6H-SiC(000-1)–LaRh2 interface / ML-r2SCAN meta-GGA / interfacial energy 0.8 J m⁻²
PdFeIn3Mg (P-62m, no. 189) / ML-r2SCAN meta-GGA / rigidity modulus 32 GPa
crystalline Ti3Zr on amorphous HfO2 with 2 O/nm² between them / ML-r2SCAN meta-GGA (remark: a learned potential made the glass) / W_sep (unrelaxed) 4.2 J m⁻²
Si0.46875Ge0.5Sn0.03125/GaAsP (P content 37.5%) heterojunction, strained to Ge (001) / ML-HSE06 + spin-orbit coupling (remark: this method failed a lab check) / electron barrier from Si0.46875Ge0.5Sn0.03125 into GaAs0.625P0.375 0.3 eV
K7P (114) (P4/mmm, no. 123) / ML-RPBE / DFT-RPBE adsorption energy E_ads of S -1.8 eV
β-Al0.25In0.25Ga1.5O3/β-Al0.5In0.5GaO3 heterojunction, strained to β-Al1.5In0.25Ga0.25O3 (−201) / an ML model of a dielectric-dependent hybrid + spin-orbit coupling (remark: this method failed a lab check) / electron barrier from β-Al0.25In0.25Ga1.5O3 into β-Al0.5In0.5GaO3 0.0 eV
MnMgNa2F8 (C2/m, no. 12) / ML-r²SCAN+U / CBM effective mass 12 m0
Re in Ni at 800 K / ML-r2SCAN meta-GGA / grain boundary segregation free energy -0.2 eV
amorphous N33Si30C20Co17 (2.621 g/cc) / ML-r2SCAN meta-GGA (remark: a learned potential made the glass) / static relative permittivity 11
BaLa3 (110) (Pm-3m, no. 221) / ML-r2SCAN meta-GGA / surface formation energy 0.6 J m⁻²
Y2Al4Ag5Ir3 (Pnma), neutral Ir vacancy, Ir-rich / ML-r2SCAN meta-GGA / E_f 1.8 eV
HfB2(0001)/BaMoO4(001) junction / ML-r²SCAN+rVV10 (remark: this method failed a lab check) / ideal work of separation 2.5 J m⁻²
β-Al1.25In0.5Ga0.25O3/β-(Al0.375Ga0.625)2O3 heterojunction, strained to β-Al1.5Ga0.5O3 (−201) / an ML model of a dielectric-dependent hybrid + spin-orbit coupling (remark: this method failed a lab check) / electron barrier from β-Al1.25In0.5Ga0.25O3 into β-Al0.75Ga1.25O3 0.2 eV
TaGaSiAu3F9 (P1, no. 1) / ML-PBEsol+U / static ε_r 10
VBr4 (31-2) (C2/m, no. 12) / ML-r²SCAN+rVV10 / surface formation energy 0.2 J m⁻²
Sb(01-12)/single-layer MoTe2 junction / ML-r²SCAN+rVV10 with HSE06 band edges (remark: this method failed a lab check) / n-type barrier height 0.5 eV
Nd3MoO9B (10-10) (P6_3, no. 173), from the bulk band edges / ML-HSE06 hybrid DFT (remark: 4f levels left out) / ionization energy 8.0 eV
CdZrSb2O8 (C2/c) / ML-HSE06 hybrid DFT / ΔH_f -1.9 eV per atom
Yb2TeO6 (Pca2_1, no. 29) / ML-r2SCAN meta-GGA / r2SCAN electronic dielectric constant 4.3
Pt3EuB2 (P6/mmm, no. 191) / ML-r2SCAN meta-GGA / incompressibility 197 GPa
ZnNb5NaRaO15 (R3, no. 146) / ML-r2SCAN meta-GGA / m_h 4 m0
K6NdTiWO2F15 (P-1), (1-20) surface, from the bulk band edges / ML-HSE06 hybrid DFT (remark: 4f levels left out) / ionization energy 8.1 eV
GaAs(100) with a CaNb2O4(100) overlayer, coincidence cell 4 / ML-r²SCAN+rVV10 with HSE06 band edges / hole barrier from CaNb2O4 into GaAs 0.3 eV
W5Bi14O36 (C2, no. 5) / ML-HSE06 hybrid DFT / electronic contribution to the dielectric constant 5.2